Estimates from a network trained on simulations for materials that may not exist

At the ML-r²SCAN level, olivine-type lithium zinc bromide (remark: without LO-TO splitting) shows an ω$_{max}$(Γ) of 303 cm-1.
According to ML-r²SCAN, NaTiO(PO4) (space group P21/c) (remark: without LO-TO splitting) has an ω$_{max}$(Γ) of 1136 cm-1.
According to ML-r2SCAN+U, Ba2RaZrMo2O9 (space group P-1) (remark: without LO-TO splitting) has an ω$_{max}$(Γ) of 777 cm-1.
According to ML-r²SCAN, BeCaBCN (space group Pmc2$_{1}$) (remark: without LO-TO splitting) has an ω$_{max}$(Γ) of 1392 cm-1.